ML-r2SCAN gives the (110) surface of BeCs3O4 (space group P21/c) an ionization potential of 2.76 eV.

ML-HSE06 predicts that the (11-20) surface of NaSiO(OH)3 (space group P63) (from the bulk band edges) has an ionization potential of 7.90 eV.

ML-DD-RSH-CAM predicts that a missing H atom (V_H) in HNdO (space group P4/nmm) (remark: further charges may be stable; 4f levels left out) has a charge-state transition level (+1/0) referenced to the VBM of 3.39 eV.

ML-r²SCAN+rVV10 predicts that a Td-TaIrTe4(001)/Zr4AlC3(0001) (P63/mmc) stack (remark: this method failed a lab check) has an interface separation energy of 1.95 J/m2.

ML-r²SCAN+rVV10 gives the (001) surface of F8KPaSSi (space group Cm) an ionization potential of 7.10 eV.

ML-r2SCAN gives the (100) surface of Nb2VPd (space group P4/mmm) a r2SCAN-calculated adsorption energy E_ads for OOH of 1.63 eV.

ML-LDA predicts that Al2N3NaZn (space group Pmn21) has a shear modulus of 87 GPa.

ML-r²SCAN+rVV10 predicts that the FeOCl bilayer (remark: this method failed a lab check) has a separation work of 0.222 J/m2.

ML-r²SCAN+rVV10 gives AuF8Hg2 (space group P-1) a shear modulus of 13.3 GPa.

ML-r²SCAN+rVV10 predicts that a β-WP2(010)/tetragonal PrOCl(001) stack (remark: this method failed a lab check) has an interface separation energy of 0.28 J/m2.

ML-r2SCAN predicts that Ca9N20SrTh6Zr4 (space group Pm) has a hole effective mass mp* of 1.09 mₑ.

an ML model of a learned potential predicts that amorphous Si48La44Ti4Sc4 oxynitride with 26% N has a ρ_mass of 4.65 g/cc.